crystal	symmetry	theory	reflectivity at 650 nm [%]
Y3Co2Si7	Cmmm	ML-r2SCAN meta-GGA	53.9
SrLi5Pd2	Immm	ML-r2SCAN meta-GGA	70.7
Zr7Ti35V22W7	P-3m1	ML-r2SCAN meta-GGA	56.4
Fe3Ni2Ge2	Cmmm	ML-r2SCAN meta-GGA	57.4
TaWSi	Pnma	ML-r2SCAN meta-GGA	53.9
Y2Ru2GaSn	Cm	ML-r2SCAN meta-GGA	53.4
BaBe6As2	P4/mmm	ML-r2SCAN meta-GGA	38.4
NbNiPt2	Pmmn	ML-r2SCAN meta-GGA	58.2
Rh2Al	Fmm2	ML-r2SCAN meta-GGA	63.8
CrNiPt	Imm2	ML-r2SCAN meta-GGA	62.8
MgGa7	Fm-3m	ML-r2SCAN meta-GGA	91.9
Sc2Co17	Pn-3m	ML-r2SCAN meta-GGA	61.1
LaYAlB2Ru5	P4/mbm	ML-r2SCAN meta-GGA	49.3
Mg3PdP12	P4/mmm	ML-r2SCAN meta-GGA	40.7
CaRhSi	P4/nmm	ML-r2SCAN meta-GGA	53.1
Hf2Np3Sb5S10	Pnnm	ML-r²SCAN+rVV10	37.9
Y3IrIn2	Cmmm	ML-r2SCAN meta-GGA	51.3
UPd3B2	P6/mmm	ML-r2SCAN meta-GGA	56.6
Ba8Zn7GaPt8	P-3m1	ML-r2SCAN meta-GGA	52.8
BaAgPt2In	I-4m2	ML-r2SCAN meta-GGA	47.3
InCo2S2	I4/mmm	ML-r2SCAN meta-GGA	43.3
Ba2MgCd6	P-3m1	ML-r2SCAN meta-GGA	71.6
Sc8CoZn2	C2/m	ML-r2SCAN meta-GGA	52.6
Y4SbPTe2	Pna21	ML-r²SCAN+rVV10	25.8
TbGaSb2	Amm2	ML-r²SCAN+rVV10	53.1
Sr2Mn5Co12Pt17N4	R-3m	ML-r2SCAN meta-GGA	57.5
Ti3Cr6Si4Ir6Pd3	P4/mmm	ML-r2SCAN meta-GGA	54.2
La2RhZn3Mg4	P-4m2	ML-r2SCAN meta-GGA	64.5
Ti3Au4In	P4/mmm	ML-r2SCAN meta-GGA	51.9
YMgB	Pmmn	ML-r2SCAN meta-GGA	64.4
YRuIn4	Pmma	ML-r2SCAN meta-GGA	57.0
La6C2NSe3	C2/m	ML-r²SCAN+rVV10	25.0